Properties predicted by machine learning for real and hypothetical materials:

We ran ML-r2SCAN on a-HfO2 with a crystalline Al3Ti metal gate (remark: a learned potential made the glass; this method failed a lab check) and found that its effective workfunction Φ_eff is 3.58 eV.
When crystalline MoTcC2 on amorphous Al2O3 is calculated with ML-r2SCAN (remark: a learned potential made the glass; this method failed a lab check), the effective workfunction Φ_eff is 4.28 eV.
We ran ML-r2SCAN on a-HfSiO4 with a Mo3Lu metal gate (remark: a learned potential made the glass; this method failed a lab check) and found that its effective workfunction Φ_eff is 3.82 eV.
When a-Al2O3 with a Ni3Ca metal gate is calculated with ML-r2SCAN (remark: a learned potential made the glass; this method failed a lab check), the effective workfunction Φ_eff is 3.46 eV.
When a-HfSiO4 with a MoRh metal gate is calculated with ML-r2SCAN (remark: a learned potential made the glass; this method failed a lab check), the effective workfunction Φ_eff is 4.48 eV.
When largely disordered Hf3Ba on amorphous HfSiO4 is calculated with ML-r2SCAN (remark: a learned potential made the glass; this method failed a lab check), the effective workfunction Φ_eff is 3.53 eV.
When a-ZrO2 with a crystalline Sn3CrN4 metal gate, with 2 interfacial O atoms per nm² is calculated with ML-r2SCAN (remark: a learned potential made the glass; this method failed a lab check), the effective workfunction Φ_eff is 4.19 eV.
We ran ML-r2SCAN on a-Al2O3 with a crystalline AlTc metal gate, with 7 interfacial O atoms per nm² (remark: a learned potential made the glass; this method failed a lab check) and found that its effective workfunction Φ_eff is 4.70 eV.
We ran ML-r2SCAN on Mg3Ba on amorphous Al2O3 (remark: a learned potential made the glass; this method failed a lab check) and found that its effective workfunction Φ_eff is 3.27 eV.
We ran ML-r2SCAN on a-HfO2 with a V3Ti metal gate (remark: a learned potential made the glass; this method failed a lab check) and found that its effective workfunction Φ_eff is 3.67 eV.
We ran ML-r2SCAN on a-HfO2 with a TaTl metal gate (remark: a learned potential made the glass; this method failed a lab check) and found that its effective workfunction Φ_eff is 3.97 eV.
When a-HfO2 with a PtNi metal gate is calculated with ML-r2SCAN (remark: a learned potential made the glass; this method failed a lab check), the effective workfunction Φ_eff is 4.80 eV.